Machine-learning estimates, not calculations

Q: What does ML-r2SCAN give for zirconium diffusing interstitially in Al₂O₃ (space group No. 167) (corundum, neutral charge state)?
A: The migration barrier is 2.27 eV.

Q: What does ML-predicted HSE06 give for beryllium replacing silicon adjacent to tellurium replacing oxygen (Be(Si)–Te(O)) in low quartz (SiO₂) (remark: shallow levels aren't counted)?
A: The donor ionization energy (+1/0) is 5.39 eV.

Q: What does ML-predicted r2SCAN give for Co migration by the interstitial mechanism in GaAs (space group F-43m) (zinc-blende, charge +2)?
A: The migration barrier is 0.55 eV.

Q: What does estimated HSE06 give for B on Hf's site next to interstitial Be in monoclinic HfO2 (space group P21/c) (remark: shallow levels aren't counted)?
A: The E(+1/-1) - E_VBM is 4.34 eV.

Task: estimate the ML-HSE06 result for Ba on Zr's site next to I on O's site in monoclinic ZrO2 (space group P21/c).
Answer: complex binding energy for (Ba(Zr)–I(O))⁻³ formed from Ba(Zr)⁻² + I(O)⁻¹ (positive if bound) 0.77 eV

Q: What does ML-predicted HSE06 give for the chlorine interstitial adjacent to the nitrogen interstitial (Clᵢ–Nᵢ) in monoclinic Ga₂O₃?
A: The complex binding energy for neutral defects (positive if bound) is 1.21 eV.

Q: What does ML-estimated HSE06 give for arsenic replacing zinc adjacent to a vacant oxygen site (As(Zn)–Va(O)) in ZnO (remark: shallow levels aren't counted)?
A: The E(+3/+2) - E_VBM is 1.21 eV.

Task: estimate the surrogate HSE06 result for sodium replacing zirconium adjacent to a hafnium interstitial (Na(Zr)–Hfᵢ) in HfZrO₄ (space group No. 7) (ordered alloy phase).
Answer: complex binding energy for (Na(Zr)–Hfᵢ)⁻⁴ formed from Na(Zr)⁻³ + Hfᵢ⁻¹ (positive if bound) 0.3 eV